Estimates, from a fitted model

Each compound, then its ML-estimated highest phonon frequency [meV]
As2 C2: 120
Sb1.8Cr0.2Te3: 22
scandium oxide Sc5O7: 83
magnesium palladium nickel arsenide Mg6Pd6.08Ni9.92As7 (Fm-3m): 40
Fm-3m NaRb2InF6: 62
Rb1.56Ni0.91Ti7.09O16: 110
silver hexafluorotitanate: 80
B4 Fe3 O12 Pr1: 160
indium bismuth oxide In4Bi2O9: 88
Cs2Cd5As4: 22
TbCr2Te2Br5: 33
Al1 C2 K1 N2: 260
KAsSeO4F2: 120
calcium bromide CaBr3: 29
Cd0.9991Sb0.0009Se: 23
Co3Mn2S2: 47